Estimated by a model fitted to DFT

Task: estimate the ML-predicted r2SCAN+rVV10 result for TiSi₂(001) (Fddd) grown on RbH(110) (Fm3̄m) (remark: this method failed a lab check: work of separation).
Answer: interface separation energy 1.04 J m⁻²

Task: estimate the ML-predicted r2SCAN+rVV10 result for Rb₂S(110) (Fm3̄m) grown on MgCl₂(0001) (P3̄m1).
Answer: interface separation energy 0.2 J m⁻²

Q: What does ML-predicted r2SCAN+rVV10 give for SrZn₂As₂(0001) (P3̄m1) grown on Bi₂Te₂S(0001) (R3̄m)?
A: The interface separation energy is 0.51 J m⁻².

Q: What does ML-predicted r2SCAN+rVV10 give for Pt(100) (Fm3̄m) grown on BaZnF₄(010) (Cmc2₁) (remark: this method failed a lab check: work of separation)?
A: The interface separation energy is 0.52 J m⁻².

Q: What does ML-predicted r2SCAN+rVV10 give for Tc(0001) (P6₃/mmc) grown on TaSi₂(101̄1) (P6₄22)?
A: The interface separation energy is 4.33 J m⁻².

Task: estimate the ML-predicted r2SCAN+rVV10 result for Co₂FeAl(100) (Fm3̄m) grown on PdGa(100) (P2₁3).
Answer: interface separation energy 3.18 J m⁻²

Task: estimate the ML-predicted r2SCAN+rVV10 result for Fd-3m MgAl2O4(100) on F-43m LiAlSi(100).
Answer: interface separation energy 2.65 J m⁻²

Task: estimate the ML-predicted r2SCAN+rVV10 result for TiRe(110) (Pm3̄m) grown on Ag(110) (Fm3̄m).
Answer: interface separation energy 2.9 J m⁻²

Task: estimate the ML-predicted r2SCAN+rVV10 result for Ho(101̄0) (P6₃/mmc) grown on ThRh₃(110) (Pm3̄m).
Answer: interface separation energy 4.51 J m⁻²

Task: estimate the ML-predicted r2SCAN+rVV10 result for CrB₄(101) (Pnnm) grown on HfO₂(001) (P4₂/nmc) (remark: this method failed a lab check: work of separation).
Answer: interface separation energy 1.31 J m⁻²

Task: estimate the ML-predicted r2SCAN+rVV10 result for RbAlF₄(100) (P4/mbm) grown on GaN(101̄0) (P6₃mc).
Answer: interface separation energy 0.9 J m⁻²

Q: What does ML-predicted r2SCAN+rVV10 give for Ho(101̄0) (P6₃/mmc) grown on Sr₃Sn₂O₇(100) (Cmcm) (remark: this method failed a lab check: work of separation)?
A: The interface separation energy is 1.4 J m⁻².